Surrogate-model predictions for real and hypothetical materials (not first-principles results)

Task: estimate the ML-r²SCAN result for Y11Ta5O28 (Cm, No. 8) (remark: without LO-TO splitting).
Answer: ω_max(Γ) 804 cm⁻¹

Q: What does ML-r²SCAN give for Na3BiAs2Se6 (P-1) (remark: without LO-TO splitting)?
A: The ω_max(Γ) is 256 cm⁻¹.

Q: What does ML-r²SCAN give for Mn3CoAlGe (P4mm, No. 99) (remark: without LO-TO splitting)?
A: The ω_max(Γ) is 317 cm⁻¹.

Q: What does ML-HSE06+D3 give for PTeBr (R3m, No. 160) (remark: without LO-TO splitting)?
A: The ω_max(Γ) is 363 cm⁻¹.

Task: estimate the ML-r²SCAN result for VSbO3 (C2/c, No. 15) (remark: without LO-TO splitting).
Answer: ω_max(Γ) 708 cm⁻¹

Task: estimate the ML-r²SCAN result for VBe12 (I4/mmm) (remark: without LO-TO splitting).
Answer: ω_max(Γ) 866 cm⁻¹

Task: estimate the ML-r2SCAN+rVV10 result for Tl2Se3 (dithallium triselenide) (Cm, No. 8) (remark: without LO-TO splitting).
Answer: ω_max(Γ) 220 cm⁻¹

Q: What does ML-r²SCAN give for K2BaTl2Se8 (Cmc2_1, No. 36) (remark: without LO-TO splitting)?
A: The ω_max(Γ) is 253 cm⁻¹.

Q: What does ML-r2SCAN+rVV10 give for LiAlSeS (Pmm2, No. 25) (remark: without LO-TO splitting)?
A: The ω_max(Γ) is 485 cm⁻¹.

Task: estimate the ML-r²SCAN result for C8H7NO4S (R3m) (remark: without LO-TO splitting).
Answer: ω_max(Γ) 3280 cm⁻¹

Task: estimate the ML-r2SCAN+U+rVV10 result for CuCd3O4 (P-1, No. 2) (remark: without LO-TO splitting).
Answer: ω_max(Γ) 527 cm⁻¹

Task: estimate the ML-r2SCANh result for Ta2Sn11Bi6O34 (P3m1) (remark: without LO-TO splitting).
Answer: ω_max(Γ) 774 cm⁻¹